FeInO$_{5}$Pt (space group Cc, monoclinic) | ML-r2SCAN+U | predicted E$_{gap}$ with SO coupling 1.52 eV